Q: What does ML-r²SCAN give for ScCoAg<sub>2</sub>Sn<sub>2</sub>Au in #129?
A: The optical absorption per unit volume of a small spherical particle in water between 700 and 1350 nm is 5.08 μm²/μm³.

Q: What does ML-r²SCAN give for Mg<sub>3</sub>Hf<sub>2</sub>SnN<sub>6</sub> in #12 (at a temperature of 300 K)?
A: The median lifetime of heat-carrying phonons is 16.7 ps.

Task: estimate the ML-r²SCAN result for Na<sub>4</sub>SiO<sub>4</sub> in #86 (at a temperature of 300 K).
Answer: upper cut-off frequency enclosing 90% of the integrated spectral thermal conductivity κ(ω) 194 cm-1

Task: estimate the ML-r²SCAN result for HfTaMn2Cu5 in P-3m1.
Answer: solar absorptance at zero transmittance 41.2 %

Q: What does ML-HSE give for LiFe(VO<sub>4</sub>)(OH) in #2?
A: The reflectance in the transparent region below the gap is 0.114.

Task: estimate the ML-r²SCAN result for Ba<sub>4</sub>In<sub>3</sub>Ag<sub>9</sub>Ge<sub>4</sub> in #25.
Answer: lowest plasmon energy 10.4 eV

Task: estimate the ML-r2SCAN+rVV10 shifted to the HSE06 gap result for InGaSe<sub>3</sub> in #36.
Answer: predicted absorption threshold measured from the band-gap energy 0.228 eV

Task: estimate the ML-r2SCAN shifted to the HSE06 gap result for MgSn<sub>2</sub>F<sub>6</sub> in #14.
Answer: predicted absorption threshold measured from the band-gap energy 0.106 eV